Surrogate-model predictions for real and hypothetical materials:

ML-r²SCAN + SOC run on Sc3POSe3 (Cm) finished: VB spin splitting = 0.5 meV
ML-r²SCAN + SOC run on Mg2SrAsP (P3m1) finished: VB spin splitting = 0.0 meV
ML-r²SCAN + SOC run on Pa2Cs2O5F2 (I4/mmm) finished: VB spin splitting = 0.0 meV
ML-r²SCAN + SOC run on ordered Li0.5Rb0.5InSe2 (I-4) finished: VB spin splitting = 0.1 meV
ML-r²SCAN + SOC run on ZrAg2O3 (P2_1/m) finished: VB spin splitting = 0.0 meV
ML-r²SCAN + SOC run on CrY3N4 (Pbca) finished: VB spin splitting = 0.0 meV
ML-r²SCAN + SOC run on TeO3 (tellurium(VI) oxide) (Im-3) finished: VB spin splitting = 0.0 meV
ML-r²SCAN + SOC run on YAgBaTe2S (Cmcm) finished: VB spin splitting = 0.0 meV